Approximate values: calculated results with some random noise added.

With approximate r²SCAN, the dopant segregation energy (interface minus Ge bulk) for Zn replacing Ge or Si at the interface between Ge and the Si(111) substrate (1.95×10¹⁴ per cm²) is 0.1 eV.
With exchange and correlation described by approximate r²SCAN, the interfacial segregation energy relative to bulk GaSb for substitutional C on the Sb site at the InAs/GaSb(001) interface (1.33×10¹⁴ per cm²) is -0.13 eV.
For interstitial Cu at the In0.5Al0.5P/In0.5Ga0.5P(001) interface (1.55×10¹⁴ per cm²), the interfacial segregation energy relative to bulk In0.5Al0.5P at the approximate HSE level of theory is 0.06 eV.
For the interfacial segregation energy relative to bulk GaAs for substitutional C on the As site at the In0.25Ga0.75As/GaAs(001) interface (0.78×10¹⁴ per cm²), the approximate r²SCAN value is -0.11 eV.
Approximate r²SCAN | P in place of As at the interface of In0.25Ga0.75As on GaAs(001) (0.78×10¹⁴ per cm²) | interfacial segregation energy relative to bulk GaAs | about 0.0 eV
